Within an ML model of the study of adsorption in HSE06+D4 (starting from r2SCAN's structures), the orthorhombic Au1 Lu1 Zn1 (101) surface [#62] is found to have a H* adsorption energy ΔE_ads (hybrid DFT, HSE06+D4) of -0.6 eV. the tetragonal As3 Si1 Ti2 (001) surface [#115] was studied in ML-RPBE, where its energy of carbon adsorption with the revised Perdew–Burke–Ernzerhof (RPBE) functional equals 3.4 eV. tetragonal Al5 As12 Ga4 In3 [#82] was studied in ML-DFT (r2SCAN), where its average lattice thermal conductivity κ_L at 300 K without isotope scattering (Boltzmann transport equation, r2SCAN) equals 17 W m-1 K-1. NbV4Si2Ru4 [P-4] was studied in ML-DFT (r2SCAN), where its plasma frequency equals 2.4 eV. tetragonal Al5 Pd2 Zr1 [#139] was studied in ML-DFT (PBEsol), where its room-temperature resistivity equals 14 μΩ-cm. the β-(In₀.₂₅Ga₀.₇₅)₂O₃–β-Al₀.₇₅Sc₀.₂₅GaO₃ heterointerface, (001) orientation, at the in-plane lattice constant of β-Al₁.₂₅In₀.₂₅Ga₀.₅O₃ was studied in an ML model of a dielectric-dependent hybrid + spin-orbit coupling (remark: this method failed a lab check), where its conduction band offset E_c(β-Al₀.₇₅Sc₀.₂₅GaO₃) − E_c(β-In₀.₅Ga₁.₅O₃) equals 1.3 eV. triclinic Mo4 Pb1 Re2 Se8 [#2] was studied in ML-HSE06, on the structure from r2SCAN+rVV10, where its ε_∞ (HSE06) equals 14. the hexagonal B1 C2 Os2 V1 (10-11) surface [#194] was studied in ML-DFT (r2SCAN), where its WF equals 5.0 eV. Within ML-DFT (r2SCAN), rhombohedral C6 Li1 [#166] is found to have an estimated E_gap of 0.0 eV. the NaBr(100)/LaCuOSe(102) heterointerface was studied in ML-r2SCAN+rVV10 with HSE06 band edges, where its valence band offset E_v(NaBr) − E_v(LaCuOSe) equals -2.8 eV. CoAl(110) deposited on MoO₂(010) (tugarinovite structure) was studied in ML-r2SCAN+rVV10 (remark: this method failed a lab check), where its work of separation W_sep equals 2.0 J/m². Within ML-DFT (PBEsol), monoclinic N4 Ti1 W1 Zn2 [#8] is found to have a formation energy of -0.7 eV per atom.